La2Mg3ZrNi3Au3 (Amm2, No. 38); ML-r2SCAN meta-GGA; heat of formation -0.50 eV atom⁻¹
Pd3B(001) contact to GdNbO4(010); ML-r²SCAN+rVV10 with HSE06 band edges (remark: this method failed a lab check; 4f levels left out); n-type Schottky barrier 1.04 eV
monolayer WSi2N4 on NbSe2; ML-r²SCAN+rVV10; unrelaxed W_sep 0.31 J m-2
ordered Sb2Se2.5S0.5 (P21, No. 4), antisite Se on the S sublattice; ML-HSE06 hybrid DFT (remark: further charges may be stable); (0/-) thermodynamic transition level above the valence band edge 1.49 eV
Sc2ZrInO (P4/mmm); ML-HSE06 hybrid DFT; estimated bandgap energy 0.00 eV
Hf2ScB6SbO16 (Pmm2); ML-r²SCANh; ε∞ 3.36
film of LaScO3(001) on Sr2Ta2O7(010); ML-r²SCAN+rVV10 (remark: this method failed a lab check); work of separation W_sep 1.18 J m-2
GaAsO4(0001)/SnF3(111); ML-r²SCAN+rVV10 with HSE06 band edges; valence band offset Ev(GaAsO4) − Ev(SnF3) -1.69 eV
La3Al2Se7 (P3); ML-r²SCAN+rVV10; estimated bandgap energy 1.50 eV
Zn (I4/mmm, No. 139), Si in dilute solid solution; ML-r2SCAN meta-GGA; solution enthalpy referenced to the pure solute element 0.89 eV
(110) Cu3Al surface (Fm-3m, No. 225); an ML model of the study of adsorption in HSE06 (starting from r²SCAN's structures); energy of adsorption of COOH from the Heyd–Scuseria–Ernzerhof (HSE06) functional -0.83 eV
(213) Hf2Co3Ga surface (I4mm, No. 107); ML-r2SCAN meta-GGA; electron work function 3.94 eV